Surrogate-model predictions

Within estimated r2SCAN+rVV10, Cu6Sn5 (001) on a CuSe2 (010) substrate is found to have a work of separation of 1.17 J/m².
Within estimated r2SCAN+rVV10, PdF4 (100) on a tetragonal GeO2 (100) substrate is found to have a work of separation of 0.45 J/m².
P-4m2 InGaSb2(112) [zincblende (110)] on P-3m1 SrMg2N2(0001) was studied in estimated r2SCAN+rVV10, where its work of separation equals 0.5 J/m².
Within estimated r2SCAN+rVV10, I41md NbP(101) on P4/mmm NbRu(101) is found to have a work of separation of 4.12 J/m².
Li3N (11-20) on a MoO3 (100) substrate was studied in estimated r2SCAN+rVV10, where its work of separation equals 1.65 J/m².
Within estimated r2SCAN+rVV10, P213 PtAl(100) on Pnma Ni2Si(101) is found to have a work of separation of 3.11 J/m².
HfTe2 (0001) on a SiGe (110) substrate was studied in estimated r2SCAN+rVV10 (remark: this method failed a lab check: work of separation), where its work of separation equals 0.32 J/m².
NdPt2 (110) on a MgTe (11-20) substrate was studied in estimated r2SCAN+rVV10 (remark: this method failed a lab check: work of separation), where its work of separation equals 1.37 J/m².
Within estimated r2SCAN+rVV10, RbTmS2 (10-14) on an AgGaTe2 (110) substrate is found to have a work of separation of 0.51 J/m².
FeNi (100) on a SiC (110) [F-43m] substrate was studied in estimated r2SCAN+rVV10 (remark: this method failed a lab check: work of separation), where its work of separation equals 3.49 J/m².
Within estimated r2SCAN+rVV10, Cmcm Pd3S(110) on P6/mmm MgB2(10-11) is found to have a work of separation of 2.68 J/m².
Within estimated r2SCAN+rVV10, ScAl3 (110) on an Yb (111) substrate is found to have a work of separation of 1.94 J/m².
Co2FeAl (111) on a Ti2Se (010) substrate was studied in estimated r2SCAN+rVV10, where its work of separation equals 4.07 J/m².
Within estimated r2SCAN+rVV10, Cmcm V2B3(010) on P63/mmc Ti3SiC2(10-12) is found to have a work of separation of 4.44 J/m².
Fm-3m ZrB12(100) on Fm-3m LaN(100) was studied in estimated r2SCAN+rVV10 (remark: this method failed a lab check: work of separation), where its work of separation equals 3.49 J/m².
Rh(001) on CoSi2(110) (fluorite structure) was studied in estimated r2SCAN+rVV10 (remark: this method has passed no lab check, and failed one on pairs that react), where its work of separation equals 4.71 J/m².
Pm-3m YAg(111) on P63/mmc VP(10-10) was studied in estimated r2SCAN+rVV10, where its work of separation equals 2.58 J/m².
CaIr2P2 (10-10) on a Sr4As2O (001) substrate was studied in estimated r2SCAN+rVV10, where its work of separation equals 1.66 J/m².
Within estimated r2SCAN+rVV10, NbO (100) on a Zr9S2 (001) substrate is found to have a work of separation of 4.15 J/m².
Within estimated r2SCAN+rVV10, a Cd (0001) coating on ZnO (11−20) (remark: this method failed a lab check: a work of adhesion's change between two substrates) is found to have a work of separation of 0.85 J/m².
Cu3NbS4 (100) on a hexagonal GaN (11-20) substrate was studied in estimated r2SCAN+rVV10, where its work of separation equals 1.17 J/m².
Within estimated r2SCAN+rVV10, As (0001) on a CuScO2 (10-10) substrate (remark: this method failed a lab check: work of separation) is found to have a work of separation of 0.44 J/m².
Within estimated r2SCAN+rVV10, ScGe2 (001) on a CaZn2P2 (10-11) substrate (remark: this method failed a lab check: work of separation) is found to have a work of separation of 1.33 J/m².
MgAu (100) on a Ga (111) substrate was studied in estimated r2SCAN+rVV10, where its work of separation equals 1.81 J/m².